crystal & space group & theory & birefringence at long wavelengths \\
\hline
C14H15Ge5O4 & P-1 & ML-r2SCAN+rVV10 shifted to the HSE06 gap & 0.138 \\
NaYMgO3 & P21/m & ML-r2SCAN shifted to the HSE06 gap & 0.058 \\
monoclinic FeRaF4 & No. 14 & ML-r2SCAN+U shifted to the HSE06 gap & 0.0100 \\
monoclinic Cs2ThSb2S6 & No. 12 & ML-r2SCAN+rVV10 shifted to the HSE06 gap & 0.37 \\
monoclinic CsMn(SCN)3 & No. 14 & ML-r2SCAN shifted to the HSE06 gap & 0.261 \\
orthorhombic LiAl5Ti2O12 & No. 55 & ML-r2SCAN shifted to the HSE06 gap & 0.065 \\
trigonal Ba3SrP2N6 & No. 164 & ML-r2SCAN shifted to the HSE06 gap & 0.089 \\
monoclinic BiCdF5 & No. 8 & ML-r2SCAN shifted to the HSE06 gap + spin-orbit coupling & 0.030 \\
monoclinic K2P4S7 & No. 14 & ML-r2SCAN+rVV10 shifted to the HSE06 gap & 0.163 \\
orthorhombic RbVO2(SeO4) & No. 57 & ML-r2SCAN shifted to the HSE06 gap & 0.123 \\
rhombohedral Na2PtI6 & No. 148 & ML-r2SCAN+rVV10 shifted to the HSE06 gap & 0.028 \\
monoclinic LiAgBe2Cl6 & No. 15 & ML-r2SCAN shifted to the HSE06 gap & 0.0164 \\
RaLaMg2Ge2O10 & P2 & ML-r2SCAN shifted to the HSE06 gap & 0.31 \\
orthorhombic CaY2Se4 & No. 63 & ML-r2SCAN+rVV10 shifted to the HSE06 gap & 0.049 \\
monoclinic Ag2MnGeTe2Se2 & No. 5 & ML-r2SCAN+rVV10 shifted to the HSE06 gap & 0.142 \\
trigonal CaMg2Sb4MoO16 & No. 162 & ML-r2SCAN shifted to the HSE06 gap & 0.113 \\
triclinic C23H18Ag2N12 & No. 1 & ML-r2SCAN shifted to the HSE06 gap + spin-orbit coupling & 0.254 \\
orthorhombic S20H30Br2Y & No. 42 & ML-r2SCAN+rVV10 shifted to the HSE06 gap & 0.087 \\
orthorhombic Dy2GeS5 & No. 55 & ML-r2SCAN shifted to the HSE06 gap & 0.108 \\
tetragonal Tl3CaBr5 & No. 140 & ML-r2SCAN+U+rVV10 shifted to the HSE06 gap & 0.034 \\
monoclinic Cs2PaF7 & No. 15 & ML-r2SCAN shifted to the HSE06 gap + spin-orbit coupling & 0.035 \\
triclinic C16H12CdN10S2 & No. 2 & ML-r2SCAN+rVV10 shifted to the HSE06 gap & 0.37 \\
KBa2CeCl8 & P2/m & ML-r2SCAN+rVV10 shifted to the HSE06 gap & 0.030 \\
tetragonal Te2PtO4 & No. 130 & ML-r2SCAN shifted to the HSE06 gap & 0.116 \\